Ca$_{2}$FeMnS$_{6}$Ti (P3m1) by ML-r2SCAN => ω$_{p}$ 0.70 eV